Surrogate-model predictions

Q: What does ML-predicted HSE06 give for migration of the P interstitial in α-quartz germania [P3121, no. 152] (+3 charge state)?
A: The migration barrier is 1.54 eV.

Task: estimate the ML-predicted HSE06 result for C on La's site next to a vacancy of O in rhombohedral LaAlO3 [R-3c].
Answer: association energy for neutral pair from neutral constituents (isolated defects minus complex) 1.93 eV

Task: estimate the ML-HSE06 result for the Be_Zr-Si_O associate in m-zirconium dioxide.
Answer: association energy for (Be_Zr-Si_O)[4−] formed from Be_Zr[2−] + Si_O[2−] (isolated defects minus complex) 0.22 eV

Q: What does ML-HSE06 give for Ge on C's site next to Mg on Si's site in 4H-SiC [P63mc] (remark: shallow levels aren't counted)?
A: The ε(1+/0) − Ev is 0.47 eV.

Task: estimate the ML-estimated r2SCAN result for migration of the Cl interstitial in hexagonal lanthana [P-3m1, no. 164] (+1 charge state).
Answer: migration barrier 1.13 eV

Q: What does surrogate HSE06 give for the Br_Si-Na_i associate in zinc-blende Si0.5Ge0.5 (an ordered alloy) (remark: shallow levels aren't counted)?
A: The Ec − ε(0/1−) is 0.02 eV.

Q: What does estimated HSE06 give for the Mo_Ga-Ti_Ga associate in monoclinic gallium(III) oxide (remark: shallow levels aren't counted)?
A: The ε(2+/1+) − Ev is 2.76 eV.

Task: estimate the surrogate HSE06 result for P on B's site next to interstitial F in h-BN [P63/mmc].
Answer: association energy for (P_B-F_i)[1+] formed from P_B[2+] + F_i[1−] (isolated defects minus complex) 2.99 eV

Task: estimate the estimated HSE06 result for the Ag_Ge-Al_Ge associate in germanium (remark: shallow levels aren't counted).
Answer: ε(1−/2−) − Ev 0.46 eV

Task: estimate the estimated HSE06 result for the P_In-Li_i associate in indium(III) phosphide.
Answer: association energy for neutral pair from neutral constituents (isolated defects minus complex) 0.46 eV

Q: What does estimated HSE06 give for the C_O-F_O associate in cubic yttria (remark: shallow levels aren't counted)?
A: The ε(1−/3−) − Ev is 5.63 eV.

Task: estimate the ML-predicted r2SCAN result for Ge migration by the interstitial mechanism in ZnS [F-43m] (zinc-blende, charge +2).
Answer: migration barrier 0.85 eV

Task: estimate the ML-HSE06 result for the Na_Hf-Zr_Hf associate in ferroelectric orthorhombic hafnia.
Answer: association energy for neutral pair from neutral constituents (isolated defects minus complex) 0.03 eV

Q: What does ML-estimated HSE06 give for a vacancy of Mo next to interstitial vanadium (V, which isn't a vacancy) in 2H-MoS2 [P63/mmc] (remark: shallow levels aren't counted)?
A: The ε(1+/0) − Ev is 0.06 eV.

Q: What does surrogate HSE06 give for Ga on Zn's site next to Sn on Zn's site in wurtzite ZnO [P63mc]?
A: The association energy for n-type limit, EF = Ec (isolated defects minus complex) is -0.05 eV.

Task: estimate the surrogate HSE06 result for the P_N-Sc_Al associate in aluminum nitride (remark: shallow levels aren't counted).
Answer: Ec − ε(1+/0) 4.44 eV

Q: What does surrogate HSE06 give for the Ga_As-Zr_Ga associate in gallium(III) arsenide (remark: shallow levels aren't counted)?
A: The ε(0/1−) − Ev is 0.42 eV.

Q: What does ML-predicted HSE06 give for Pt on Si's site next to interstitial Co in diamond cubic Si [Fd-3m]?
A: The association energy for (Pt_Si-Co_i)[1−] formed from Pt_Si[1−] + Co_i[0] (isolated defects minus complex) is 1.22 eV.

Q: What does estimated HSE06 give for the Mg_Al-Sr_Al associate in α-aluminum oxide (remark: shallow levels aren't counted)?
A: The ε(0/1−) − Ev is 1.29 eV.

Task: estimate the surrogate r2SCAN result for I migration by the vacancy mechanism in SiO2 [P3221] (α-quartz, on O's site, paired with a vacancy of O, charge +3).
Answer: migration barrier 3.82 eV

Task: estimate the ML-HSE06 result for the Al_W-Vac_W associate in 2H-tungsten disulphide [P63/mmc, no. 194].
Answer: association energy for (Al_W-Vac_W)[3−] formed from Al_W[2−] + Vac_W[1−] (isolated defects minus complex) 0.41 eV

Task: estimate the ML-estimated HSE06 result for the Na_Si-Cl_i associate in zirconium orthosilicate [I41/amd, no. 141].
Answer: association energy for neutral pair from neutral constituents (isolated defects minus complex) 3.76 eV

Task: estimate the ML-HSE06 result for the Be_i-Cr_i associate in gallium(III) nitride.
Answer: association energy for (Be_i-Cr_i)[3+] formed from Be_i[2+] + Cr_i[1+] (isolated defects minus complex) -0.62 eV

Task: estimate the surrogate HSE06 result for N on O's site next to interstitial Fe in HfZrO4 [Pc] (an ordered alloy) (remark: shallow levels aren't counted).
Answer: Ec − ε(6+/4+) 4.41 eV